Machine-learning estimates, not calculations

Compound & Space group & System & Functional & Remark & Result \\
\hline
rhombohedral LaAlO3 & - & Ta on La's site next to W on Al's site & ML-predicted HSE06 & shallow levels aren't counted & E(-1/-2) − E_VBM 5.04 eV \\
4H-SiC & P63mc & single F atom replacing C with the Cu interstitial as its nearest neighbour & ML-estimated HSE06 & shallow levels aren't counted & +4/+2 thermodynamic level (from VBM) 0.16 eV \\